ML-r2SCAN gives monoclinic NOF$_{3}$ [Cc] a mean linear thermal expansion at 300 K of 36 ppm/K. ML-r2SCAN predicts that tetragonal Ru$_{2}$ThLa [I$\bar{4}$m2] has a mean linear thermal expansion at 300 K of 9 ppm/K. ML-r2SCAN predicts that hexagonal In$_{3}$Pt$_{2}$Y [P6/mmm] has a mean linear thermal expansion at 300 K of 14 ppm/K. ML-r2SCAN, quasi-harmonic to first order gives tetragonal ZnSc$_{4}$S$_{2}$ [I4/mmm] a mean linear thermal expansion at 300 K by r2SCAN of 12 10⁻⁶/K. ML-r2SCAN, quasi-harmonic to first order predicts that cubic NiS [Fm$\bar{3}$m] has a mean linear thermal expansion at 300 K by r2SCAN of 11 10⁻⁶/K. ML-r2SCAN gives Ca3V4Cd3O16 [P3m1] a mean linear thermal expansion at 300 K of 8 ppm/K. ML-r2SCAN, quasi-harmonic to first order predicts that monoclinic Rh$_{5}$RuB$_{4}$ [C2/m] has a mean linear thermal expansion at 300 K by r2SCAN of 7 10⁻⁶/K. ML-r2SCAN, quasi-harmonic to first order gives hexagonal IrLiAsP [P6$_{3}$mc] a mean linear thermal expansion at 300 K by r2SCAN of 11 10⁻⁶/K. ML-r2SCAN gives triclinic Sr$_{2}$C$_{3}$ [P1] a mean linear thermal expansion at 300 K of 11 ppm/K. ML-r2SCAN, quasi-harmonic to first order gives monoclinic Nb$_{13}$LiO$_{33}$ [C2/m] a mean linear thermal expansion at 300 K by r2SCAN of 3 10⁻⁶/K. ML-r2SCAN predicts that tetragonal Ga$_{4}$SiSnS$_{2}$ [I$\bar{4}$2d] has a mean linear thermal expansion at 300 K of 9 ppm/K. ML-r2SCAN+rVV10, quasi-harmonic to first order gives rhombohedral Sb [R$\bar{3}$m] a mean linear thermal expansion at 300 K by r2SCAN of 13 10⁻⁶/K. ML-r2SCAN gives orthorhombic Ta$_{3}$N$_{5}$ [Cmcm] a mean linear thermal expansion at 300 K of 4 ppm/K. ML-r2SCAN, quasi-harmonic to first order predicts that rhombohedral NbYS$_{2}$ [R3m] has a mean linear thermal expansion at 300 K by r2SCAN of 8 10⁻⁶/K. ML-r2SCAN, quasi-harmonic to first order predicts that tetragonal Mn$_{6}$Ca$_{2}$Ge$_{6}$C [P4$_{2}$/mmc] has a mean linear thermal expansion at 300 K by r2SCAN of 15 10⁻⁶/K. ML-r2SCAN, quasi-harmonic to first order gives rhombohedral Ba$_{6}$V$_{6}$Ge$_{3}$Rh$_{19}$ [R$\bar{3}$m] a mean linear thermal expansion at 300 K by r2SCAN of 11 10⁻⁶/K. ML-r2SCAN, quasi-harmonic to first order predicts that trigonal Hf$_{2}$TiC$_{3}$ [P$\bar{3}$m1] has a mean linear thermal expansion at 300 K by r2SCAN of 6 10⁻⁶/K. ML-r2SCAN+rVV10 predicts that W3MoS8 [P-6m2] has a mean linear thermal expansion at 300 K of 7 ppm/K. ML-r2SCAN, quasi-harmonic to first order gives tetragonal Mg$_{2}$Co$_{5}$As$_{2}$Rh$_{5}$ [I$\bar{4}$] a mean linear thermal expansion at 300 K by r2SCAN of 11 10⁻⁶/K. ML-r2SCAN gives orthorhombic LiGe$_{3}$P$_{3}$ [Pmc2$_{1}$] a mean linear thermal expansion at 300 K of 13 ppm/K. ML-r2SCAN+rVV10 gives tetragonal AlHg$_{2}$CuS$_{4}$ [I$\bar{4}$] a mean linear thermal expansion at 300 K of 7 ppm/K. ML-r2SCAN+rVV10, quasi-harmonic to first order gives LiCa2C14 [P63/m] a mean linear thermal expansion at 300 K by r2SCAN of 12 10⁻⁶/K. ML-r2SCAN predicts that orthorhombic Pb$_{2}$NiCuCe$_{2}$ [Cmc2$_{1}$] has a mean linear thermal expansion at 300 K of 14 ppm/K. ML-r2SCAN, quasi-harmonic to first order gives La4Ge3 [I-43d] a mean linear thermal expansion at 300 K by r2SCAN of 12 10⁻⁶/K.